Output of a DFT surrogate for materials that may not exist (not first-principles results)

| crystal | functional | remark | conduction band offset (CBO, the insulator relative to the semiconductor) [eV] |
|---|---|---|---|
| a-AlO0.33N0.78/4H-SiC insulator-semiconductor interface | ML-r2SCAN with hybrid band edges | a learned potential made the glass; this method failed a lab check | 0.34 |
| amorphous Y2S3 on GaN | ML-r2SCAN with hybrid band edges | a learned potential made the glass; this method failed a lab check | 0.94 |
| amorphous Tb0.7Zr0.3O1.65 on GaN | ML-r2SCAN with hybrid band edges | a learned potential made the glass; this method failed a lab check; 4f levels left out | 1.47 |
| a-Hf0.6Pr0.4O1.8/4H-SiC insulator-semiconductor interface | ML-r2SCAN with hybrid band edges | a learned potential made the glass; this method failed a lab check; 4f levels left out | 0.54 |
| a-Si0.6Zr0.4O2/SiGe3 insulator-semiconductor interface | ML-r2SCAN with hybrid band edges | a learned potential made the glass; this method failed a lab check | 2.89 |
| a-Ta0.9Y0.1O2.4/InAlAs2 insulator-semiconductor interface | ML-r2SCAN with hybrid band edges | a learned potential made the glass; this method failed a lab check | 1.00 |
| a-Al0.6Zn0.4O1.3/Ge7Sn insulator-semiconductor interface | ML-r2SCAN with hybrid band edges | a learned potential made the glass; this method failed a lab check | 2.11 |
| amorphous Y2O3 on Ga2AsSb | ML-r2SCAN with hybrid band edges | a learned potential made the glass; this method failed a lab check | 2.16 |